ML-r2SCAN predicts that the interface between RhN and a-HfSiO4 (remark: a learned potential made the glass) has an ideal work of separation with unrelaxed surfaces of 0.98 J m⁻².
ML-r2SCAN with HSE06 band edges predicts that Si(001) covered by AuPb2 (remark: this method failed a lab check) has a Schottky barrier Φn of 0.66 eV.
ML-r2SCAN+rVV10 predicts that bct In(001) on face-centered cubic Au(110), fit 4 (remark: this method failed a lab check) has a work per unit area to separate the interface into two free surfaces of 2.02 J m⁻².
ML-r2SCAN gives Sc2SeTe2 [P3112, #151] a r2SCAN-calculated ε_inf of 11.7.
ML-r2SCAN+rVV10 with HSE06 band edges predicts that a CdI2-type PdTe2(0001) contact on tetragonal AgAlSe2(101), fit 2 (remark: this method failed a lab check) has a Schottky barrier Φn of 1.24 eV.
ML-r2SCAN predicts that amorphous Ti0.63Co0.06B0.31 (remark: a learned potential made the glass) has a formation energy relative to the pure elements of -0.32 eV/atom.
ML-r2SCAN gives GdRu2DyP (gadolinium ruthenium dysprosium phosphide) [Cmcm, #63] a resistivity ρ at 300 K of 61 uOhm cm.
ML-r2SCAN gives Ba7GeO18Sc6 [R-3, #148] an effective mass of electrons of 1.91 m₀.
ML-r2SCAN+rVV10 predicts that Hf3Cr2Te [Immm] has an elastic shear modulus of 52 GPa.
ML-HSE06 predicts that SrCaCoTe3 (strontium calcium cobalt telluride) [Cmcm, #63] has an ion-clamped dielectric constant of 7.05.
ML-r2SCAN predicts that the Cs-Na-Sr-Au compound Cs4NaSrAu4 [Immm, #71] has a compression modulus of 12.4 GPa.
ML-r2SCAN+rVV10 predicts that amorphous As0.2Te0.48Se0.1S0.22 (remark: a learned potential made the glass) has a mass per unit volume of 4.79 g/cm^3.
an ML model of the study of adsorption in HSE06 (starting from r2SCAN's structures) predicts that the (103) surface of Pd-Zn-In compound Pd5Zn2In [I4/mmm, #139] has a DFT-HSE06 adsorption energy of atomic hydrogen of -0.53 eV.
ML-r2SCAN gives the (331) surface of CaInCuSn2Pd2 [Fm-3m] a work function φ of 3.88 eV.
ML-r2SCAN+rVV10 with HSE06 band edges predicts that MoSi2N4 monolayer/Pd(110) (remark: this method failed a lab check) has a Schottky barrier Φn of 0.45 eV.
ML-r2SCAN+rVV10 gives amorphous Ge48Sn7Te27S18 (remark: a learned potential made the glass) a formation energy relative to the pure elements of -0.03 eV/atom.
ML-r2SCAN gives the (110) surface of Sc-Ru-Ag compound Sc2RuAg [Fm-3m, #225] an E_surf of 1.42 J m⁻².
ML-r2SCAN predicts that amorphous tantalum silicon oxynitride (Si/(Ta+Si) = 0.34, N/(N+O) = 0.24) (remark: a learned potential made the glass) has an εs of 14.2.
ML-r2SCAN predicts that the interface between TlRu and a-HfSiO4 (remark: a learned potential made the glass; this method failed a lab check) has an EWF of 4.09 eV.
ML-r2SCAN+rVV10 with HSE06 band edges predicts that GaSe monolayer/TiN(100) (remark: this method failed a lab check) has a Schottky barrier Φn of 0.26 eV.
ML-HSE06 predicts that a Sr_i center in Sr2PaP3 (strontium protactinium phosphide) [C2/m, #12] (remark: further charges may be stable) has a charge-state transition level (0/1+) referenced to the VBM of 1.35 eV.
ML-r2SCAN predicts that the (110) surface of BeGa2O4 [Pnma] has an E_surf of 1.65 J m⁻².
ML-r2SCAN predicts that lead in gold at 450 K has a GB segregation free energy of -0.50 eV.
ML-r2SCAN gives 4H-SiC(0001) covered by Ir an interface energy of 0.08 J m⁻².